A fitted model's guesses for real and hypothetical materials.

ML-r²SCAN+rVV10 run on cubic SbTe (Fm3̄m) finished: elastic constant C11 = 96 GPa
ML-r2SCAN run on tetragonal SnAg₂InSr (I4̄m2) finished: elastic constant C11 = 75 GPa
ML-r2SCAN run on monoclinic Fe₂As₃N (Pm) finished: elastic constant C11 = 273 GPa
ML-r2SCAN run on LaY2Mg3Ir2Pd (Amm2) finished: elastic constant C11 = 117 GPa
ML-r2SCAN run on orthorhombic RhPrGe (Fdd2) finished: elastic constant C11 = 144 GPa
ML-r2SCAN run on Nb2Ru2SbAs (Pm) finished: elastic constant C11 = 281 GPa
ML-r²SCAN+U run on InCrSnO6 (P42nm) finished: elastic constant C11 = 249 GPa
ML-r2SCAN run on cubic Ga₁₅Sn (Pm3̄m) finished: elastic constant C11 = 74 GPa